Estimates for ideal, clean interfaces

ML-estimated r2SCAN+rVV10 run on Fm-3m Rh2P(111) deposited on P-3m1 La2O2S(0001) (remark: this method failed a lab check: work of separation) finished: work of separation = 1.56 J/m²